Learned estimates of DFT results for real and hypothetical materials (not first-principles results).

| Formula | Symmetry | System | Method | Remark | Result |
|---|---|---|---|---|---|
| amorphous Mo44Zr36Zn11Ga9 oxide | - | - | ML-r²SCAN+rVV10 | a learned potential made the glass | Young's modulus E 73 GPa |
| amorphous ZnO-WO₃-In₂O₃ (23.7 mol% WO₃ and 7.5 mol% In₂O₃, balance ZnO) | - | - | ML-r²SCAN with HSE06's shift | a learned potential made the glass; this method failed a lab check | predicted optical band gap (Tauc) 3.5 eV |
| RhAu (1 1 0) | I4₁/amd, #141 | - | an ML model of the study of adsorption in HSE06+D4 (starting from r²SCAN's structures) | - | H adsorption energy (HSE06+D4) -0.6 eV |
| Ba6BiAs2P | P21/c | - | ML-r²SCAN+rVV10 | - | predicted band gap Eg 0.9 eV |
| Sr2Pt2In3Sn | P-1 | (010) surface | ML-DFT (r2SCAN) | - | vacuum work function 3.3 eV |
| Ga₀.₅Al₀.₅As–In₀.₅Al₀.₁₈₇₅Ga₀.₃₁₂₅P heterointerface on GaAs(110) | - | - | ML-HSE06 with spin–orbit coupling | this method failed a lab check | Ec(In₀.₅Al₀.₁₈₇₅Ga₀.₃₁₂₅P) - Ec(Al₀.₅Ga₀.₅As) -0.1 eV |
| CaIr2Ge | P63/mmc | neutral Ir vacancy, Ir-rich | ML-DFT (r2SCAN) | - | formation energy E_f 0.6 eV |
| β-AlGaO₃–β-Ga₁.₅In₀.₅O₃ heterointerface on β-In₀.₅Ga₁.₅O₃(001) | - | - | an ML model of a dielectric-dependent hybrid with spin–orbit coupling | this method failed a lab check | Ev(β-AlGaO₃) - Ev(β-In₀.₅Ga₁.₅O₃) -0.1 eV |